Surrogate-model predictions for real and hypothetical materials (not calculations)

Formula	Space group	System	Method	Remark	Result
Fm-3m Ag(111) on Fm-3m CaSe(100)	-	-	ML-r2SCAN+rVV10 with HSE06 band edges	this method failed a lab check	n-type barrier height 0.95 eV
Rb2CeUN4	P2/m, monoclinic	-	ML-r2SCAN	-	high-frequency dielectric constant ε∞ 6.87
Mg3NiSn2Ba3	P-62m	-	ML-r2SCAN	-	modulus of rigidity (G) 18.1 GPa
Cs4FrK3Cl8	R-3m, rhombohedral	-	ML-HSE06	-	estimated VBM–CBM gap 6.07 eV
VPd3	P6_3/mmc, hexagonal	-	ML-PBEsol with spin–orbit coupling	-	intrinsic resistivity at 300 K 49 μΩ-cm
Ce2OsIr3	R-3m	(11-26) surface	ML-RPBE	-	RPBE ΔE_ads(*H) -0.73 eV
Ca3Ge2As4	P2_1/c, monoclinic	P atom occupying an As lattice site, optimal growth conditions for forming the defect	ML-r2SCAN with HSE06 band edges	further charges may be stable	ΔHf (EF = E_VBM + Eg/2) -0.03 eV
K3LiTi4V12O8	P-6m2, hexagonal	-	ML-r2SCAN+D4	-	compression modulus 101 GPa
NbTa on amorphous ZrO2 with 7 O/nm² between them	-	-	ML-r2SCAN	a learned potential made the glass; this method failed a lab check	effective work function (EWF) 4.04 eV
amorphous AlTaYON (21.4 at.% Al, 9.4 at.% Ta, 6.8 at.% Y, 55.5 at.% O and 6.9 at.% N)	-	-	an ML model of a learned potential	-	dens. 5.06 g/cm^3
PbZr0.5Ge0.5O3/LaScO3 grown on LaAlO3(001)	-	-	an ML model of a dielectric-dependent hybrid with spin–orbit coupling	this method failed a lab check	valence band step from LaScO3 to PbZr0.5Ge0.5O3 0.81 eV
Sr9Nd3Sb8Ru8	P422, tetragonal	-	ML-r2SCAN	-	E_f -0.71 eV/atom
CuV16Si7O56	R-3, rhombohedral	-	ML-r2SCAN	-	E_f -2.50 eV/atom
YMg2CrO2N2	P6_3/mmc, hexagonal	-	ML-PBEsol	-	modulus of rigidity (G) 110 GPa
BaVTeO6	P-31c, trigonal	-	ML-r2SCAN+U	-	effective mass (holes) 6.9 m_0
amorphous Se-Te-Ge (33 at.% Te and 27 at.% Ge, balance Se)	-	-	ML-r2SCAN with HSE06's shift	a learned potential made the glass; this method failed a lab check	estimated optical gap E_opt from Tauc extrapolation 1.00 eV
La8Al2Sn7Pd5	P-31m, trigonal	-	ML-r2SCAN	-	compression modulus 71 GPa
amorphous Ti54Ba18Al17Hf11 oxide	-	-	ML-r2SCAN with HSE06's shift	a learned potential made the glass; this method failed a lab check	estimated optical gap E_opt from Tauc extrapolation 4.36 eV
Ge/InAlAs (25% In) grown on In0.75Al0.25P(110)	-	-	ML-HSE06 with spin–orbit coupling	this method failed a lab check	conduction band step from Ge to In0.25Al0.75As 0.61 eV
Fe2Hf3O9	C2/c, monoclinic	-	ML-HSE06	-	estimated VBM–CBM gap 3.50 eV
CsVP2	C2/c	-	ML-r2SCAN	-	E_f -0.68 eV/atom
Cs2CaNiSe3	R3m	-	ML-r2SCAN	-	estimated VBM–CBM gap 0.89 eV
LaHfZrInAg2S8	Cc, monoclinic	-	ML-r2SCAN+rVV10	-	static dielectric constant 22.7
FePt(100) [P4/mmm]/GeSb2Te4(0001) [R-3m] contact	-	-	ML-r2SCAN+rVV10 with HSE06 band edges	this method failed a lab check	n-type barrier height -0.04 eV
Rb2Mn2Cr5As7 (0001)	P-3m1, trigonal	-	ML-r2SCAN	-	E_surf 0.33 J m⁻²
La4Ti3Se8S4	C2, monoclinic	-	ML-r2SCAN	-	effective mass (holes) 0.66 m_0
CaMgZn3HgS2O4	I-4, tetragonal	-	ML-r2SCAN+rVV10	-	modulus of rigidity (G) 23.7 GPa
β-Ga2O3/β-(Al0.75In0.25)2O3 grown on β-Al0.5In0.5GaO3(010)	-	-	an ML model of a dielectric-dependent hybrid with spin–orbit coupling	this method failed a lab check	valence band step from β-Al1.5In0.5O3 to β-Ga2O3 0.28 eV
C13H8Br2O	Ccc2	-	ML-r2SCAN+rVV10	-	effective mass (holes) 6.3 m_0
La0.5Bi0.5ScO3/Ba0.5Ca0.5SnO3 grown on KTaO3(001)	-	-	an ML model of a dielectric-dependent hybrid with spin–orbit coupling	this method failed a lab check	valence band step from Ba0.5Ca0.5SnO3 to La0.5Bi0.5ScO3 1.69 eV
Nb3In deposited on a-HfO2	-	-	ML-r2SCAN	a learned potential made the glass	unrelaxed work of adhesion 1.45 J m⁻²
Al2In9GaN12	P2_13, cubic	Mg atom occupying an In lattice site	ML-HSE06	further charges may be stable	(0/1-) charge transition level above the VBM 0.17 eV